Neural-network predictions for real and hypothetical materials (not calculations):

ML-r2SCAN predicts that Nb4Ge4Sb3Te [P4mm] has a bulk modulus K of 126 GPa.
ML-r2SCAN gives amorphous Fe-B-Au (29 at.% B and 6 at.% Au, balance Fe) (remark: a learned potential made the glass) a per-atom formation energy of 0.0 eV atom⁻¹.